A fitted model's guesses for materials that may not exist:

Task: estimate the ML-r²SCAN+rVV10 with HSE06 band edges result for a copper interstitial defect (Cu(i)) in triclinic CsSe2Te4 [P1] (at the defect's most favorable μ limit) (remark: further charges may be stable).
Answer: defect formation energy E^f for a mid-gap Fermi level 0.62 eV